tetragonal Ag₄AlSe₂I₃ (space group I4̄m2, tetragonal)
functional: ML-r2SCAN+rVV10
estimated bandgap: 1.4 eV

tetragonal Sc₄Zn₃Se₇ (space group I4₁/acd, tetragonal)
functional: ML-r2SCAN+rVV10
estimated bandgap: 0.0 eV